InMo2C3 (P63/mmc, No. 194)
functional: ML-r2SCAN
density: 7.84 g/cm³

NdTeZn (P-62m, No. 189)
functional: ML-r2SCAN
interband ε2 (1.5 eV): 11.9

KCdAlTe3 (C2/c, No. 15), Te-on-Al antisite (TeAl), in the growth that favours it most
functional: ML-r2SCAN with HSE06 band edges
remark: further charges may be stable
formation energy with Fermi level at valence band top (charge +2): 0.93 eV

Ta28Fe7NiTe31 (R32)
functional: ML-r2SCAN
colour CIELAB (L*): 70.6

Mg3CuZn8 (R3m, No. 160)
functional: ML-r2SCAN
mean interband ε2 from 800 to 2500 nm: 57.2

K3SrCd2F9 (P-3m1, No. 164)
functional: ML-r2SCAN
electron mass (in the ab plane): 0.53 m_e

BiIn3S2 (I4/mmm, No. 139)
functional: ML-r2SCAN+rVV10
mean interband ε2 from 800 to 2500 nm: 18.0

GeNiGa (Pnma, No. 62)
functional: ML-r2SCAN
mean sound speed: 2.84 km/s

C10H6Br6CoN2 (P-4b2, No. 117)
functional: ML-r2SCAN+rVV10
mean phonon frequency: 824 cm-1

Y4TaTi5GaIr3 (R3m)
functional: ML-r2SCAN
interband ε2 (2 eV): 21.2

K2Zr(BO3)2 (R-3m, No. 166)
functional: ML-r2SCAN
vibrational free energy (200 K): 75.8 meV/atom

Ba(OH)Br (Pnma)
functional: ML-r2SCAN
hole Frohlich coupling: 8.1

NiBr2 (P-3m1, No. 164)
functional: ML-r2SCAN+U+rVV10
electron mass (in the ab plane): 3.0 m_e

Y2NiCu3 (P63cm)
functional: ML-r2SCAN
resistivity times mean free path along worst axis: 17.0 ×10⁻¹⁶ Ω m²

Cs2RbGe2F7 (C2/m, No. 12)
functional: ML-HSE06
predicted least direct gap: 4.78 eV

NbSr4Zn3 (C2/m)
functional: ML-PBEsol
density: 4.25 g/cm³

CaPtCuZn2 (P4/nmm, No. 129)
functional: ML-r2SCAN
interband ε2 (1 eV): 37.8

La4Co2Cd5 (C2/m, No. 12)
functional: ML-r2SCAN
elastic constant (C13): 34 GPa

Ta5CoGe4Pt (P1, No. 1)
functional: ML-r2SCAN
states at the Fermi level: 0.399 per eV per atom

Li6Ni2O7 (I-42m, No. 121)
functional: ML-r2SCAN+U
distance to the next conduction band of its spin: 0.13 eV

PO2 (P21/c, No. 14)
functional: ML-r2SCAN
density: 2.43 g/cm³

FeGa2In (P42/mnm)
functional: ML-r2SCAN
lead of parallel spins over the best other order: -26 meV per magnetic atom

CsAuHgSe3 (C2/m)
functional: ML-r2SCAN+rVV10
predicted band gap with spin-orbit coupling: 1.11 eV

Y2IrGa3 (Cm, No. 8)
functional: ML-r2SCAN
interband ε2 (3 eV): 12.9

Ir2Sn5(10-11) slab (P63/mmc, No. 194)
functional: ML-r2SCAN
tensile surface stress averaged over directions: 0.92 N/m

Ba3O2At2 (C2/m, No. 12)
functional: ML-r2SCAN+rVV10 shifted to the HSE06 gap
onset of direct absorption at 10 per μm: 4.51 eV

AlN (P63mc), Si on Al's site, in the growth that favours it most
functional: ML-r2SCAN with HSE06 band edges
remark: further charges may be stable
formation energy with Fermi level at valence band top (charge -1): 7.75 eV

YAg3S3 (R-3)
functional: ML-r2SCAN
electron polaron binding: 28 meV

SrHfAu(103) slab (P4/nmm, No. 129)
functional: ML-r2SCAN
tensile surface stress averaged over directions: 0.62 N/m

RbCuTiTe2S (Cmcm, No. 63)
functional: ML-r2SCAN+rVV10
rms Fermi velocity: 2.17 ×10⁵ m/s

URuO4 (C2, No. 5)
functional: ML-r2SCAN+U
largest atomic moment: 0.86 μB

Sr3Ca(O2)4 (P4/mmm)
functional: ML-r2SCAN with spin–orbit coupling
conduction spin splitting coefficient α: 0.0000 eV Å